ML estimates for real and hypothetical materials.

[ML-DFT (r2SCAN)] Ni2Nb in Cmmm, #65, (010) surface plane: workfunction = 4.79 eV
[ML-r²SCAN+U+rVV10] VYRbBr6 in P-31c, #163: bulk modulus K = 15.9 GPa